Pt5Si (C2/m) by ML-r2SCAN → real part of the dielectric function at 633 nm -9.3
HfFe4Ge3 (P4/mmm) by ML-r2SCAN → real part of the dielectric function at 633 nm 1.1
Ca3Zr6Ga11Ag3 (R3m) by ML-r2SCAN → real part of the dielectric function at 633 nm 3.2
La2Rh3In (P4/mmm) by ML-r2SCAN → real part of the dielectric function at 633 nm 2.4
Ca2LaAg2 (P4/mbm) by ML-r2SCAN → real part of the dielectric function at 633 nm -8.2
WY12Ga3 (P4/mmm) by ML-r2SCAN → real part of the dielectric function at 633 nm -2.7
Sc6PtZn5 (Cmmm) by ML-r2SCAN → real part of the dielectric function at 633 nm -0.2
Ca3Rh2PtGa3 (P-62m) by ML-r2SCAN → real part of the dielectric function at 633 nm -6.5